Estimated by a model fitted to DFT

| compound | theory | work of separation W_sep [J/m^2] |
|---|---|---|
| PtS (110)/HfSe₂ (0001) stack | ML-estimated r²SCAN+rVV10 | 0.4 |
| InGaP₂ (001) [zincblende (100)]/Gd₃BiO₃ (100) stack | ML-estimated r²SCAN+rVV10 | 1 |